These calculated values have been blurred a little, so none is exact

Formula; Case; Functional; Binding energy (positive if they attract) (between neutral defects) [eV]
wurtzite gallium nitride; complex formed by gallium-site lithium and a nitrogen vacancy; approximate HSE06 hybrid DFT; 4.51